Within ML-DFT-r2SCAN, a (11-21) slab of trigonal WRh3Ag3V7Sc6 (P3m1) is found to have a surface energy of 1.87 J/m².
Within ML-r2SCAN+rVV10 with HSE06 band edges, trigonal TiTe2(0001) deposited on cuprite Cu2O(111) (remark: this method failed a lab check) is found to have an electron barrier of 1.13 eV.
orthorhombic AuRhLaSi (Cmcm) was studied in ML-DFT-PBEsol, where its formation energy equals -0.92 eV per atom.
Within an ML model of a dielectric-dependent hybrid with spin–orbit coupling, the junction between BaxSr1−xHfO3 (x = 0.5) and YInO3 on a (001) SrZr0.5Hf0.5O3 substrate (remark: this method failed a lab check) is found to have a hole barrier from the first layer into the second of -0.59 eV.
Diffusion of interstitial Au in hexagonal Au5Ba (P6/mmm) (path: the easiest) was studied in ML-r2SCAN on a learned potential's paths, where its migration barrier equals 0.33 eV.
Within ML-HSE06 with spin–orbit coupling, the junction between AlAs1−xPx (x = 0.75) and AlAs0.1875P0.5625Sb0.25 on a (001) GaAs substrate (remark: this method failed a lab check) is found to have a hole barrier from the first layer into the second of -0.54 eV.
Within ML-DFT-r2SCAN, a (20-1) slab of monoclinic Sn6PdRh (C2/m) is found to have a surface energy of 0.62 J/m².
Within ML-DFT-r2SCAN, tetragonal Os4IrNiCoTi5 (P4/mmm) is found to have a plasma frequency of 3.41 eV.
Within ML-DFT-r2SCAN, the OsPt–Al2O3 interface, with 4.5 O/nm² at the interface (remark: a learned potential made the glass) is found to have a unrelaxed work of separation of 1.74 J/m².
Within ML-DFT-r2SCAN, amorphous Ta2O5–Nb2O5–Al2O3 (60 mol% Ta2O5, 25 mol% Nb2O5, 15 mol% Al2O3) (remark: a learned potential made the glass) is found to have a static dielectric constant of 17.0.
Within ML-DFT-r2SCAN, a (110) slab of tetragonal Al8Cu4Hf (I4/mmm) is found to have a surface energy of 1.37 J/m².
Within ML-DFT-HSE06, Ba2At3Br (C2/m) is found to have an estimated band gap of 4.02 eV.
Within ML-r2SCAN+rVV10, the orthorhombic PtGe(011)/bcc Ta(111) interface (remark: this method failed a lab check) is found to have a work of separation of 4.08 J/m².
Within ML-r2SCAN+rVV10 with HSE06 band edges, fcc Au(111) deposited on trigonal CuScS2(11-20) (remark: this method failed a lab check) is found to have an electron barrier of 1.00 eV.
Within ML-DFT-r2SCAN, the crystalline Ir3Ru–Al2O3 interface, with 4.5 O/nm² at the interface (remark: a learned potential made the glass; this method failed a lab check) is found to have an effective work function of 5.95 eV.
A (001) slab of orthorhombic ZnRb2Te2 (Ibam) (from the bulk band edges) was studied in ML-r2SCAN+rVV10, where its ionization potential equals 3.77 eV.
rhombohedral Mo2FeCr2CsO11 (R-3m) was studied in ML-r2SCAN+U, where its hole mass equals 10.3 m_e.
Within ML-DFT-r2SCAN, a dilute Hg solute in Mo (Im-3m) is found to have a heat of solution from its element of 2.01 eV.
Within ML-RPBE, a (010) slab of monoclinic IrAc3C4 (C2/m) is found to have an adsorption energy of O by RPBE of -1.71 eV.
AuIn2 on N-terminated diamond(111) was studied in ML-DFT-r2SCAN, where its interface energy equals 4.13 J/m².
Within ML-DFT-r2SCAN, the Mo3Ti–HfO2 interface (remark: a learned potential made the glass; this method failed a lab check) is found to have an effective work function of 3.78 eV.
Within ML-DFT-r2SCAN, tetragonal Mg2Rb2HF5 (P4/mmm) is found to have a hole mass of 2.51 m_e.
Within ML-r2SCAN with HSE06 band edges, Mo3Ge/BAs(110) (remark: this method failed a lab check) is found to have an electron barrier of 1.42 eV.
Within ML-r2SCAN+U, the (101) surface of Cs2LiVF6 (C2/m) is found to have a surface energy of 0.31 J/m².